# Properties predicted by machine learning for materials that may not exist (not simulated directly)

When Ca<sub>3</sub>Cu<sub>4</sub>Ge<sub>4</sub> (Immm) is calculated with ML-DFT (r2SCAN), the reflectance at a wavelength of 450 nm is 40.4 %.
When NbNiGa (P6<sub>3</sub>/mmc) is calculated with ML-DFT (r2SCAN), the reflectance at a wavelength of 450 nm is 51.1 %.
We ran ML-DFT (r2SCAN) on CaPd<sub>2</sub>InGa (P4/nmm) and found that its reflectance at a wavelength of 450 nm is 53.5 %.
We ran ML-DFT (r2SCAN) on Mg4ZrAu5 (P4/mmm) and found that its reflectance at a wavelength of 450 nm is 72.1 %.
We ran ML-DFT (r2SCAN) on La<sub>6</sub>Ti<sub>5</sub>Te (C2/m) and found that its reflectance at a wavelength of 450 nm is 57.3 %.
When BaSrNiZn (R3m) is calculated with ML-r²SCAN+rVV10, the reflectance at a wavelength of 450 nm is 53.8 %.
When Ti<sub>15</sub>VS<sub>9</sub> (R-3) is calculated with ML-DFT (r2SCAN), the reflectance at a wavelength of 450 nm is 51.7 %.
We ran ML-DFT (r2SCAN) on SrAuRh<sub>4</sub> (Cmcm) and found that its reflectance at a wavelength of 450 nm is 60.9 %.